Estimates from a network trained on simulations for possibly hypothetical materials (not simulated directly):

- intermetallic Pd4Pt3Zn2 (C2/m, No. 12): ML-r²SCAN estimated band-gap energy 0.0 eV
- lanthanum aluminum chromium oxide (La2AlCrO6) (P21/c, No. 14): ML-r²SCAN estimated band-gap energy 2.8 eV
- BiMg3O5 (P-1): ML-r²SCAN+rVV10 estimated band-gap energy 0.9 eV
- titanium tin oxide (Ti2SnO5) (Cmmm, No. 65): ML-r²SCAN estimated band-gap energy 0.1 eV
- Mg2CdB30C6N24 (P-3): ML-r²SCAN estimated band-gap energy 1.1 eV
- C4H8ClN5 (P-1, No. 2): ML-r²SCAN+rVV10 estimated band-gap energy 3.6 eV
- Cs12K6O6SSe2 (Cc, No. 9): ML-r²SCAN+rVV10 estimated band-gap energy 1.7 eV
- La3Pd4Ga4 (Immm): ML-r²SCAN estimated band-gap energy 0.0 eV
- intermetallic Sc3PtZn3Sn2 (P-62m, No. 189): ML-r²SCAN estimated band-gap energy 0.0 eV
- Ge3S7 (P-1, No. 2): ML-r²SCAN+rVV10 estimated band-gap energy 2.2 eV
- Ta2TcSn (F-43m): ML-r²SCAN+rVV10 estimated band-gap energy 0.0 eV
- intermetallic ScZr5Al2 (P4/mmm, No. 123): ML-r²SCAN estimated band-gap energy 0.0 eV